Values estimated by a neural network.

trigonal CaMg₂As₂ (0001) grown on bcc W (110) by ML-r²SCAN+rVV10 (remark: this method failed a lab check) -> W_sep 1.97 J/m²
cubic BaF₂ (111) grown on tetragonal GeO₂ (101) by ML-r²SCAN+rVV10 (remark: this method failed a lab check) -> W_sep 0.91 J/m²
1T'-MoTe₂ (001) grown on tetragonal Nb₅Si₃ (100) by ML-r²SCAN+rVV10 (remark: this method failed a lab check) -> W_sep 1.62 J/m²
rock-salt KH (100) grown on cubic YN (100) by ML-r²SCAN+rVV10 (remark: this method failed a lab check) -> W_sep 0.46 J/m²
Fm-3m BaF2(111) on P-4m2 AlInP2(112) [zincblende (110)] by ML-r²SCAN+rVV10 (remark: this method failed a lab check) -> W_sep 0.97 J/m²
tetragonal MoSi₂ (101) grown on trigonal CaMg₂As₂ (101̄1), lattice match 2 by ML-r²SCAN+rVV10 (remark: this method failed a lab check) -> W_sep 1.01 J/m²
tetragonal NbPd₃ (112) grown on orthorhombic Si₂N₂O (100) by ML-r²SCAN+rVV10 (remark: this method failed a lab check) -> W_sep 3.17 J/m²
tetragonal RbAlF₄ (001) grown on tetragonal SnO₂ (100) by ML-r²SCAN+rVV10 (remark: this method failed a lab check) -> W_sep 0.17 J/m²